Estimates for ideal, clean interfaces

iron monostannide (0001) (P6/mmm) grown on gold(111) (Fm-3m)
functional: surrogate r2SCAN+rVV10
interfacial work of separation: 2.51 J/m²

zirconia(100) (P4₂/nmc) grown on barium telluride (100) (Fm-3m)
functional: surrogate r2SCAN+rVV10
interfacial work of separation: 0.52 J/m²

I-4 Zr3Te(110) on F-43m NiMnSb(110)
functional: surrogate r2SCAN+rVV10
interfacial work of separation: 3.31 J/m²

magnesium fluoride (110) (P4₂/mnm) grown on InGaSb₂(100) (P-4m2) [zincblende (110)]
functional: surrogate r2SCAN+rVV10
interfacial work of separation: 0.55 J/m²

titanium aluminide (101) on a Ti-ended 312 MAX-type titanium aluminum carbide 312 (0001) substrate
functional: surrogate r2SCAN+rVV10
remark: this method has passed no lab check, and failed one on pairs that react
interfacial work of separation: 3.92 J/m²

Hf₅Ge₃(0001) (P6₃/mcm) grown on lithium antimonide (111) (Fm-3m)
functional: surrogate r2SCAN+rVV10
remark: this method failed a lab check: work of separation
interfacial work of separation: 1.61 J/m²

sodium bromide (100) (Fm-3m) grown on HgCdTe₂(001) (P-4m2) [zincblende (100)]
functional: surrogate r2SCAN+rVV10
interfacial work of separation: 0.21 J/m²

vanadium(110) on a monazite-type lanthanum phosphate (010) substrate
functional: surrogate r2SCAN+rVV10
remark: this method failed a lab check: a work of adhesion's change between two substrates
interfacial work of separation: 0.97 J/m²

trinickel silicide (110) (Pm-3m) grown on dysprosium(10-10) (P6₃/mmc)
functional: surrogate r2SCAN+rVV10
interfacial work of separation: 3.94 J/m²

diniobium carbide (201) (Pnma) grown on argon(110) (Fm-3m)
functional: surrogate r2SCAN+rVV10
remark: this method failed a lab check: work of separation
interfacial work of separation: 0.19 J/m²

NbAu₂(10-10) (P6/mmm) grown on ZrRu(100) (Pm-3m)
functional: surrogate r2SCAN+rVV10
interfacial work of separation: 4.87 J/m²

Co₂AlSi₂(0001) (P-3m1) grown on HfRu(111) (Pm-3m)
functional: surrogate r2SCAN+rVV10
interfacial work of separation: 4.05 J/m²

NbAu₂(10-10) (P6/mmm) grown on copper monotelluride (001) (Pmmn)
functional: surrogate r2SCAN+rVV10
interfacial work of separation: 2.11 J/m²

P63mc GaN(0001)B on R-3m CsICl2(01-12)
functional: surrogate r2SCAN+rVV10
interfacial work of separation: 0.79 J/m²

titanium carbide (100) (Fm-3m) grown on YMg(100) (Pm-3m)
functional: surrogate r2SCAN+rVV10
interfacial work of separation: 2.26 J/m²

zinc gallate (100) (Fd-3m) grown on barium titanate (010) (Amm2)
functional: surrogate r2SCAN+rVV10
interfacial work of separation: 2 J/m²

R-3m Sb(0001) on Fm-3m Ag(111)
functional: surrogate r2SCAN+rVV10
interfacial work of separation: 1.01 J/m²

KInTe₂(211) (I4/mcm) grown on sodium iodide (100) (Fm-3m)
functional: surrogate r2SCAN+rVV10
interfacial work of separation: 0.21 J/m²

CuPd(110) on Mo5Si3(101) (W5Si3 structure)
functional: surrogate r2SCAN+rVV10
remark: this method has passed no lab check, and failed one on pairs that react
interfacial work of separation: 3.76 J/m²

BaNbO₃(100) (Pm-3m) grown on zinc sulfide (110) (F-43m)
functional: surrogate r2SCAN+rVV10
remark: this method failed a lab check: work of separation
interfacial work of separation: 0.84 J/m²

ThIr₅(10-10) (P6/mmm) grown on bismuth oxyselenide (112) (I4/mmm)
functional: surrogate r2SCAN+rVV10
remark: this method failed a lab check: work of separation
interfacial work of separation: 2.45 J/m²

zinc sulfide (110) (F-43m) grown on AlInN₂(100) (Pmc2₁) [wurtzite (11-20)]
functional: surrogate r2SCAN+rVV10
interfacial work of separation: 0.67 J/m²

P21/m ZrTe3(001) on Pbcn V2C(110)
functional: surrogate r2SCAN+rVV10
interfacial work of separation: 2.75 J/m²

Pm-3m NiAl(111) on C2/m Ni3Sn4(100)
functional: surrogate r2SCAN+rVV10
interfacial work of separation: 3.39 J/m²